Machine-learning estimates for possibly hypothetical materials (not calculations):

amorphous Al2O3–largely disordered Ni3Nb interface / ML-r2SCAN (remark: a learned potential made the glass) / work of adhesion W_ad for rigid separation 2.74 J m⁻²
amorphous B31Si29Al22Ge18 oxide / ML-r²SCAN with HSE06's shift (remark: a learned potential made the glass; this method failed a lab check) / predicted optical band gap (Tauc) 5.78 eV
amorphous In0.9La0.1O1.09N0.27 gate dielectric on 4H-SiC / ML-r²SCAN with hybrid band edges (remark: a learned potential made the glass; this method failed a lab check) / conduction-band offset (In0.9La0.1O1.09N0.27 minus 4H-SiC) -1.85 eV
Al2 Ge1 Ru3 (Cmmm) / ML-r2SCAN / predicted electronic band gap 0.00 eV
largely disordered Ru3Sr on amorphous Al2O3 with 2 O/nm² between them / ML-r2SCAN (remark: a learned potential made the glass) / work of adhesion W_ad for rigid separation 2.88 J m⁻²
In5 Rh4 Ru1 (I4/mmm), paired Ru-on-Rh and Rh-on-Ru antisites, charge: 0 / ML-r2SCAN / energy required to interchange two atoms on nearby lattice sites 0.06 eV
GeH7CN3O (P21) / ML-r²SCAN+rVV10 / effective mass (holes) 4.4 m0
Ir2 Ni29 O32 (P63mc) / ML-r²SCAN+U / effective mass (holes) 8.5 m0
amorphous Al2O3–Co3Rh interface, interfacial oxygen 4.5 nm⁻² / ML-r2SCAN (remark: a learned potential made the glass; this method failed a lab check) / effective work function 5.46 eV
Al1 Pd5(111) (C2/m) / ML-r2SCAN / WF 4.76 eV
Cd1 K1 P2 Si1 (P-1) / ML-r²SCAN+rVV10 / effective mass (holes) 0.98 m0
La7 O11 Rb1 (Pm-3m) / ML-r2SCAN / bulk modulus K 104 GPa
Cl30 Cs8 Fr12 Mn5 (P4/m) / ML-r²SCAN+U+rVV10 / effective mass (holes) 19.5 m0
La2O2Se (lanthanum oxyselenide) (P-3m1), F substituting for Se / ML-r²SCAN with HSE06 band edges (remark: further charges may be stable) / (+1/0) CTL above the VBM 3.19 eV
AlxGa1−xN (x = 0.0625)–InxGa1−xN (x = 0.125) heterointerface, pseudomorphic on GaN(0001) / ML-HSE06 + SOC (remark: this method failed a lab check) / valence-band offset (Al0.0625Ga0.9375N minus In0.125Ga0.875N) -0.22 eV
C3 Ca1 Mg2 O13 Sr2 (P1) / ML-HSE06 / predicted electronic band gap 5.90 eV